Estimates, from a fitted model

# ML-estimated energy gap [electron volts]; ML-estimated shear modulus G [gigapascals]
Ba1.5Sr0.5GeSe4, 2.19 16.2
rhombohedral EuB0.8Ba0.2N2 (R-3c, rhombohedral), 1.91 56
ZrY2S5, 1.70 44.7
MgGa2Te4, 1.80 16.2
Cu3B5.6Sc1.4BrO13, 2.77 62
AlN0.96Sb0.04, 4.69 119
In2Pt2O7, 1.81 89
Eu2S3, 1.69 33.7
MgSnP2, 1.92 28.4
SnSe0.44S0.56, 0.98 21.1
PZn2AlS6, 3.32 23.8
Ga0.83In0.17P0.75Sb0.25, 1.58 42.2
Hg3AsSe4Cl, 2.15 13.4
orthorhombic In0.1Sn0.9S (Pnma, orthorhombic), 1.10 19.0
NaAl5S8, 3.62 20.7
Sb4Sn7Se13, 0.65 18.3
Ge0.66Al0.34O2, 5.55 39.2
SSi0.2O0.8, 4.09 9.7
Ba2As0.21Sb1.79S5, 1.88 17.0
BeGa2GeSe5.5S0.5, 2.46 24.5
OsIn2, 0.13 71
Sb2Se0.3S2.7, 1.52 16.3
Cl0.8Br0.2, 2.77 4.33
SmGaO3 (Pm-3m), 4.70 102
orthorhombic Na3Cu2I5 (Pnma, orthorhombic), 3.59 7.0
Sr3Ni5In2O11, 2.10 62
Pb2ZnS3, 1.79 19.2
LuGaO3, 4.55 84
Cs3Sb0.65Bi1.35Cl9, 2.86 7.7
LaAgTe0.95W0.05O, 2.04 29.2
Sr2AgSi3, 0.36 40.9
Al0.94Fe0.06Cl3, 4.16 9.4